Source of all values: a machine-learned model estimating the named method's output, not calculations or measurements. Some random noise has been added.

Modelling interstitial Ti at the interface of amorphous SiO1.22N0.52 on Si(001) (remark: an idealized interface; a learned potential made the glass) with estimated r2SCAN, one finds that the minimum segregation energy (interface minus semiconductor interior, at the most favourable site) is about -0.5 eV.
In this work, the best-site segregation energy (interface minus semiconductor interior) for Bi on the Si sublattice at the amorphous La0.8Si0.2O1.6/Si(001) interface (remark: an idealized interface; a learned potential made the glass) at the estimated r2SCAN level is -0.3 eV.
We consider As at a site normally held by Si at the SiGe(001) face beneath a layer of Cr (bcc) (remark: an idealized interface), for which the estimated r2SCAN minimum segregation energy (interface minus semiconductor interior, at the most favourable site) is about -0.8 eV.
Within estimated r2SCAN, the bulk-to-interface transfer energy (dopant energy at the best interface site minus that in the semiconductor) for the Ru_i defect at the interface of SiGe(110) with an overlayer of Gd (remark: an idealized interface) comes to -5.10 eV.
The predicted interfacial dopant segregation energy for N on a host lattice site at the buried interface of Sr5Ge3 (relaxed from COD 8101451)-covered Si(110) (remark: an idealized interface), using estimated r2SCAN, is -4.1 eV.
With estimated r2SCAN, the segregation energy per atom (most stable interface position minus a position inside the semiconductor) for interstitial Zr at the junction of Mo3Ge (A15) and Si(110) (remark: an idealized interface) is -2.7 eV.
Estimated interfacial dopant segregation energy for an interstitial Mo atom at the SiGe(001) face beneath a layer of LuSi (remark: an idealized interface) (estimated r2SCAN): -1.5 eV.
The estimated r2SCAN result for the bulk-to-interface segregation energy of an interstitial Ag atom at an interface site in the Zr5Si3/Ge(110) stack (remark: an idealized interface) is -2.32 eV.
Question: For the CaBi2/SiGe(001) interface with the Be_Si substitutional defect (remark: an idealized interface), what is the interfacial segregation energy in estimated r2SCAN? Answer: about -1.2 eV.
For the Hf2Cu/Si(001) interface with Sn occupying one Si site (remark: an idealized interface), estimated r2SCAN gives the interfacial segregation energy as about -0.3 eV.
We report the estimated r2SCAN segregation energy per dopant atom for substitutional Zn on the Si site at the Si(001) face beneath a layer of RhSi (remark: an idealized interface) as -2.01 eV.
The estimated r2SCAN functional places the dopant segregation energy (best interface site relative to the semiconductor interior, negative if the interface is preferred) for substitutional Mg sitting between the ScGe (CrB type) film and the Ge(111) surface (remark: an idealized interface) at -1.54 eV.
The value we adopt for the estimated r2SCAN interfacial dopant segregation energy of a single Al atom replacing Si at the junction of amorphous B0.9Hf0.1O1.55 and Si(001) (remark: an idealized interface; a learned potential made the glass) is -0.32 eV.
